ML estimates for possibly hypothetical materials (not simulated directly)

Calculations on interstitial N in Hf3N4 in I-43d with ML-r2SCAN with HSE06 band edges (remark: further charges may be stable) yield a (+1/0) charge transition level above the VBM of 0.46 eV.
Calculations on Sr3Ti2O7 in #139 with ML-G0W0 with spin-orbit coupling yield a predicted band gap Eg of 3.74 eV.
Calculations on Al0.25Ga0.75As0.1875Sb0.8125/InAs on GaSb(001) with ML-HSE06 + SOC (remark: this method failed a lab check) yield a conduction-band offset (InAs minus Al0.25Ga0.75As0.1875Sb0.8125) of -0.90 eV.
Calculations on Mg3RhAu2 in #123 with ML-r2SCAN yield a B0 of 102 GPa.
With ML-r2SCAN+rVV10, we obtain for Rh2WO6 in #136 a B0 of 264 GPa.
With ML-HSE06, we obtain for Lu on Cd's site in CdNi4O5 in I-4m2 (remark: further charges may be stable) a (+1/0) charge transition level above the VBM of 2.26 eV.
With ML-r2SCAN, we obtain for Li-doped Cu at 900 K a GB segregation free energy of -0.23 eV.
With ML-r2SCAN, we obtain for KInP2S7 in #1 (remark: without LO-TO splitting) a highest-frequency Γ mode without LO–TO splitting of 611 1/cm.